Output of a DFT surrogate for possibly hypothetical materials

Formula	Functional	Remark	Hole barrier from the first layer into the second [eV]
PbSnO3/Sr0.5Pb0.5Zr0.75Ti0.25O3 on SrZrO3(001)	an ML model of a dielectric-dependent hybrid+SOC	this method failed a lab check	-0.2
β-Al0.75In0.25GaO3/β-AlGaO3 interface grown on β-Al1.5In0.5O3(−201)	an ML model of a dielectric-dependent hybrid+SOC	this method failed a lab check	0.2
β-(In0.125Ga0.875)2O3/β-(Al0.375Ga0.625)2O3 interface grown on β-Al0.25Ga1.75O3(−201)	an ML model of a dielectric-dependent hybrid+SOC	this method failed a lab check	0.3
β-(Al0.625Ga0.375)2O3/β-Ga2O3 interface grown on β-Al0.75In0.5Ga0.75O3(010)	an ML model of a dielectric-dependent hybrid+SOC	this method failed a lab check	-0.1
β-(Al0.75Ga0.25)2O3/β-(Al0.625Ga0.375)2O3 interface grown on β-Al0.25Ga1.75O3(001)	an ML model of a dielectric-dependent hybrid+SOC	this method failed a lab check	-0.1
β-Al0.5In0.25Ga1.25O3/β-(Al0.375Ga0.625)2O3 interface grown on β-Al1.5In0.25Ga0.25O3(010)	an ML model of a dielectric-dependent hybrid+SOC	this method failed a lab check	0.1
PbHfO3/NaTaO3 interface grown on CaZr0.75Ti0.25O3(001)	an ML model of a dielectric-dependent hybrid+SOC	this method failed a lab check	1.0
β-AlGaO3/β-In0.25Sc1.75O3 on β-AlGaO3(−201)	an ML model of a dielectric-dependent hybrid+SOC	this method failed a lab check	-0.4